Estimates, from a fitted model

For each compound: ML-estimated atomic volume Ω [Å^3]; ML-estimated Debye temperature [K]; ML-estimated enthalpy of formation [eV atom⁻¹]
Mg7Nb4Cl2O16: 12.86 515 -2.93
Cs2Ga12Se19: 26.8 213 -0.89
AgH6Sn5N3O2: 15.53 212 -0.37
TmCu2Ir2: 15.89 241 -0.38
Na3EuMn3As3O15: 12.68 409 -2.08
K4Ga2Se5: 30.2 183 -1.22
Er3HfSi15Pt10: 16.13 330 -0.84
BaMn0.4Cu7.6As4 [I4/m]: 16.51 243 -0.26
MgReH3C2Br3O4: 17.88 188 -1.07
SrCaTe2O6: 17.21 282 -2.16
CoAg2GeSe4: 23.8 188 -0.27
CsZr2GeH3O8: 13.42 357 -2.45
Ag5HSe2BrCl: 21.1 137 -0.29
KLa4B3As4S21: 23.1 255 -1.05
Rh2Be17: 8.57 865 -0.23
LiAl0.97Ga0.03Te2: 29.2 204 -0.83